# Estimates from a network trained on simulations for real and hypothetical materials

Calculations on single-layer gallium selenide on a Ti$_{3}$C$_{2}$Cl$_{2}$ electrode with ML-r2SCAN+rVV10 yield a W$_{ad}$ (unrelaxed) of 0.2 J m⁻².
With ML-r²SCAN, we obtain for amorphous Al72Si19P4B5 (remark: a learned potential made the glass; the modulus is about 15% above a fully relaxed glass's) an E of 89 GPa.
With ML-r²SCAN, we obtain for Y$_{3}$Ni$_{3}$Ge (C2/m) an intrinsic resistivity at 300 K of 70 μΩ·cm.
Calculations on the (20-1) surface of YIn5As6 (Cm) with ML-r²SCAN yield an ionisation energy of 5.1 eV.